Estimates from a network trained on simulations for known or invented materials:

When the (01-12) surface of MgZrF6 (space group R-3) is calculated with ML-r2SCAN+U, the surface formation energy is 0.5 J/m2.

When the (11-23) surface of Li2TiGa9Co7 (space group R3m) is calculated with ML-DFT (r2SCAN), the surface formation energy is 1.4 J/m2.

When the (130) surface of Sr4Mg4SO7 (space group Cm) is calculated with ML-DFT (r2SCAN), the surface formation energy is 0.9 J/m2.

When the (111) surface of Lu2PdRh (space group P4/mmm) is calculated with ML-DFT (r2SCAN), the surface formation energy is 1.4 J/m2.

When rhombohedral CaYZr₂N₄ (011̄8) (space group R3̄m, no. 166) is calculated with ML-DFT (r2SCAN), the surface formation energy is 1.2 J/m2.

When tetragonal CaCuBi₂ (201) (space group P4/nmm, no. 129) is calculated with ML-r2SCAN+rVV10, the surface formation energy is 0.7 J/m2.

We ran ML-DFT (r2SCAN) on orthorhombic ZrBi₂S₆ (110) (space group Immm, no. 71) and found that its surface formation energy is 0.2 J/m2.

When the (100) surface of Cs2NaAg (space group P21/m) is calculated with ML-DFT (r2SCAN), the surface formation energy is 0.1 J/m2.